A fitted model's guesses for known or invented materials

When amorphous Al67Y17Si16 oxide is calculated with ML-HSE06 hybrid DFT (remark: a learned potential made the glass), the predicted gap with tail states is 5.42 eV.